Estimated by a model fitted to DFT

At the surrogate DFT-HSE06 level, Ga_In-Mg_In in zinc-blende indium phosphide shows a binding energy (Ga_In (q = 0) + Mg_In (q = -1) -> (Ga_In-Mg_In) (q = -1), positive means attraction) of -0.01 eV. At the ML-estimated DFT-HSE06 level, Fe_Ge-Ti_Ge in hexagonal germanium dioxide (remark: shallow levels aren't counted) shows an acceptor level (−1/0) above Ev of 3.13 eV.